# Surrogate-model predictions for materials that may not exist (not first-principles results)

When trigonal La2O3 (0001) grown on Si (100) is calculated with ML-r2SCAN+rVV10 with HSE06 band edges, the valence offset (film less substrate) is -3.0 eV.